Estimates for ideal, clean interfaces

## film of TiIr₃(100) (Pm-3m) on Ag(100) (Fm-3m)
ML-estimated r2SCAN+rVV10 results
work of separation W_sep: 3.4 J m-2